Output of a DFT surrogate.

Calculations on Zn2Ni2TeO6 in #12 with ML-r²SCAN+U yield a conduction-band effective mass of 0.46 m₀. With ML-r²SCAN+U, we obtain for a neutral Sn vacancy in SnMn7O12 in Im-3 (Sn-rich) a ΔEf of 5.13 eV. With ML-r2SCAN, we obtain for a (310)-oriented surface of Ca2PdZn2 intermetallic in #15 an E_vac − EF of 3.17 eV. Calculations on K2BeSbF in #11 with ML-r²SCAN+rVV10 yield a conduction-band effective mass of 0.62 m₀. With ML-r²SCAN+rVV10, we obtain for CdCl2 (cadmium chloride) in #224 (300 K) an isotopically pure lattice thermal conductivity of 1.72 W/mK. With ML-r2SCAN, we obtain for zirconium tantalum carbide (ZrTa2C) in #139 an estimated energy gap of 0.00 eV. With ML-r²SCAN+rVV10, we obtain for single-layer HfS2 contacted by Sn (101) an energy per unit area to separate the interface into unrelaxed slabs of 0.39 J/m2. Calculations on BaAgZn intermetallic in #189 with ML-r2SCAN yield a resistivity ρ at 300 K of 65 uOhm cm.